Estimates, from a fitted model

> what's the room-temperature ML-estimated forbidden gap of Sn0.85Sb0.15O2?
4.10 electron-volts